compound; space group; system; method; remark; result
crystalline Re₃Ru/a-HfSiO₄ interface, with 4.5 interfacial O atoms per nm²; -; -; ML-r2SCAN meta-GGA; a learned potential made the glass; work of separation with slabs frozen at the interface geometry 1.03 J/m^2
NaTbSi₂O₆; P2₁/c, monoclinic; (010)-oriented surface, from the bulk band edges; ML-r2SCAN meta-GGA; 4f levels left out; valence band maximum below the vacuum level 7.44 eV
CaTi₉Sn₆At₂; I4/mmm, tetragonal; -; ML-r2SCAN meta-GGA; -; ħω_p 2.06 eV
SmMoO₄Cl; C2/m, monoclinic; chlorine vacancy migration, ion charge: -1, path: the easiest; ML-r²SCAN on a learned potential's paths; -; activation barrier for hopping 1.05 eV
YW₂; P4₁32, cubic; -; an ML model of the bands' velocities (r²SCAN, with PBEsol's spin-orbit correction); -; plasma energy ħω_p (r2SCAN) 3.28 eV
Gd₂MnTlCuAs₂O₄; P3m1, trigonal; -; ML-r2SCAN meta-GGA; -; heat of formation -1.96 eV/atom
BiSb3O20; C2; -; ML-HSE06 with spin-orbit coupling where it matters, over all directions; -; m_e* 2.11 mₑ
WSn₄Ge₃O₁₂; R3̄, rhombohedral; -; ML-r2SCAN meta-GGA; -; r2SCAN electronic dielectric constant 4.69
Sr₂SmMgSeF₇; P1̄, triclinic; (010)-oriented surface; ML-r2SCAN meta-GGA; -; γ_surf 0.58 J/m^2
AgMgF₅; C2/c, monoclinic; (010)-oriented surface, from the bulk band edges; ML-r²SCAN+U; -; valence band maximum below the vacuum level 9.37 eV
Hf6YN8; Fm-3m; -; ML-r2SCAN meta-GGA; -; K_0 237 GPa
SmBiB₆O₁₂; Ibam, orthorhombic; -; ML-r²SCAN, quasi-harmonic to first order; -; r²SCAN orientation-averaged coefficient of linear thermal expansion at room temperature 3.7 ppm/K
FrCsK₂Na₂Hg₂I₁₀; P4̄, tetragonal; -; ML-r²SCAN+rVV10; -; m_e* 0.47 mₑ
crystalline Mo₃Ir/a-ZrO₂ interface, with 2 interfacial O atoms per nm²; -; -; ML-r2SCAN meta-GGA; a learned potential made the glass; work of separation with slabs frozen at the interface geometry 3.21 J/m^2
junction between SrHf₀.₇₅Sn₀.₂₅O₃ and SrHfO₃ (substrate: PbTiO₃(001)); -; -; an ML model of a dielectric-dependent hybrid with spin–orbit coupling; this method failed a lab check; conduction band offset (SrHfO₃ relative to SrHf₀.₇₅Sn₀.₂₅O₃) -0.26 eV
Na4Sc3AlS8; R-3m; at 300 K; ML-r2SCAN meta-GGA; -; lattice contribution to thermal conductivity in the isotopically pure limit 3.4 W m⁻¹ K⁻¹
1L MoSe₂/AuAl₂(111) interface; -; -; ML-r²SCAN+rVV10 with HSE06 band edges; this method failed a lab check; Schottky barrier to the conduction band 0.64 eV
amorphous C93Co7 oxide; -; -; ML-r²SCAN+rVV10; a learned potential made the glass; volumetric mass density 2.95 g/cc
Hf₂Au contact on CdS(0001̄); -; -; ML-r2SCAN meta-GGA; -; energy per unit interface area -0.63 J/m^2
ThTaNb₉C₈; R3̄m, rhombohedral; (101̄4)-oriented surface; ML-r2SCAN meta-GGA; -; work function φ 3.35 eV
KAsSeO₆; P312, trigonal; (0001)-oriented surface, from the bulk band edges; ML-r2SCAN meta-GGA; -; valence band maximum below the vacuum level 5.15 eV
NiB(010) (Cmcm) grown on SrS(100) (Fm3̄m); -; -; ML-r²SCAN+rVV10; this method failed a lab check; work of separation 0.83 J/m^2
hafnium; P6₃/mmc, hexagonal; silver dissolved at low concentration; ML-r2SCAN meta-GGA; -; enthalpy of solution from the pure element 0.45 eV
Hf₄ZrRu₅; P4/mmm, tetragonal; -; ML-r2SCAN meta-GGA; -; K_0 207 GPa